{"formula": "PuTeO5", "sg": "C2/c", "xc": "ML-DFT (r2SCAN)", "electron band mass [m₀]": 4.1}
{"formula": "Ba3Ag6H8C9S6O", "sg": "Cc, No. 9", "case": "(010) surface, from the bulk band edges", "xc": "ML-DFT (r2SCAN)", "ionization potential [eV]": 4.97}
{"formula": "InCl (indium(I) chloride)", "sg": "I4_1/amd, No. 141", "case": "vacancy on the In sublattice", "xc": "ML-r2SCAN+rVV10 with HSE06 band edges", "remark": "further charges may be stable", "(0/1−) thermodynamic transition level above the valence band edge [eV]": 0.19}
{"formula": "Ga2(SeO4)3", "sg": "R-3", "case": "(01-12) surface, from the bulk band edges", "xc": "ML-hybrid DFT (HSE06)", "ionization potential [eV]": 10.57}
{"formula": "GaW2", "sg": "Pm, No. 6", "case": "(021) surface", "xc": "ML-DFT (r2SCAN)", "E_surf [J m-2]": 2.50}
{"formula": "amorphous Ta59Mo41 oxide", "xc": "ML-r2SCAN+rVV10", "remark": "a learned potential made the glass", "formation energy E_f [eV atom⁻¹]": -2.72}
{"formula": "rhenium(0001) bonded to cubic perovskite-structured potassium tantalate (110)", "xc": "ML-r2SCAN+rVV10 with HSE06 band edges", "Schottky barrier height for electrons [eV]": -0.20}
{"formula": "TbAs", "sg": "Pnma", "case": "(100) surface", "xc": "ML-DFT (r2SCAN)", "E_surf [J m-2]": 0.95}
{"formula": "amorphous (TeO2)0.907(Ta2O5)0.093", "xc": "ML-r2SCAN with HSE06's shift", "remark": "a learned potential made the glass; this method failed a lab check", "estimated optical band gap (Tauc) [eV]": 3.62}
{"formula": "Sr2MgScSe4", "sg": "C222, No. 21", "xc": "ML-DFT (r2SCAN)", "K_0 [GPa]": 52}
{"formula": "KTi2N3", "sg": "I4/mmm, No. 139", "case": "temperature: 300", "xc": "ML-DFT (r2SCAN)", "κ_L (avg., isotopically pure, 300 K, r2SCAN-BTE) [W/m·K]": 16.1}
{"formula": "TiCr8S7", "sg": "P2_1/c, No. 14", "xc": "ML-DFT (r2SCAN)", "rigidity modulus [GPa]": 43.8}
{"formula": "La2PdS3", "sg": "Pnma, No. 62", "case": "(001) surface", "xc": "ML-r2SCAN+rVV10", "ionization potential [eV]": 4.71}
{"formula": "YIn3/diamond(110) interface", "xc": "ML-r2SCAN with HSE06 band edges", "remark": "this method failed a lab check", "Schottky barrier height for electrons [eV]": 4.14}
{"formula": "cubic scandium arsenide (100)/monoclinic lanthanum vanadate (001) contact", "xc": "ML-r2SCAN+rVV10 with HSE06 band edges", "remark": "this method failed a lab check", "Schottky barrier height for electrons [eV]": 0.73}
{"formula": "CBrF3 (Halon 1301)", "sg": "P2_1, No. 4", "xc": "ML-r2SCAN and r2SCAN+rVV10", "ε_inf": 2.18}